Machine-learning estimates, not calculations

zinc-blende BN, Na_i interstitial beside a P atom occupying a N site; ML-HSE06; binding energy of the neutral pair: 0.35 eV
theta-Al2O3, Hf substituting for Al as a nearest neighbour of the Zr-on-Al substitution; surrogate HSE06 (remark: shallow levels aren't counted); E_C − ε(0/-1): 0.97 eV